Estimated by a model fitted to DFT

crystal & functional & remark & W$_{sep}$ [J/m²] \\
\hline
HfO$_{2}$(011) (Pbca) with a tetragonal InBi(102) overlayer & ML-estimated r2SCAN+rVV10 & this method failed a lab check: work of separation & 0.7 \\
cubic CsPbBr$_{3}$(100) with a hexagonal Sc$_{2}$O$_{2}$S(0001) overlayer & ML-estimated r2SCAN+rVV10 & - & 0.3 \\
cubic CoSi$_{2}$(111) with a tetragonal Sn(110) overlayer & ML-estimated r2SCAN+rVV10 & - & 1.8 \\
orthorhombic BiInO$_{3}$(100) with a monoclinic Al$_{2}$O$_{3}$(100) overlayer & ML-estimated r2SCAN+rVV10 & - & 1 \\
I4/mmm In(110) on I4/m Ti5Se4(110) & ML-estimated r2SCAN+rVV10 & - & 1 \\
α-Mg$_{3}$Sb$_{2}$(0001) with a trigonal Ac$_{2}$O$_{3}$(0001) overlayer & ML-estimated r2SCAN+rVV10 & - & 1.1 \\
tetragonal ZrS(001) with a L21 Co$_{2}$FeAl(100) overlayer & ML-estimated r2SCAN+rVV10 & - & 2.1 \\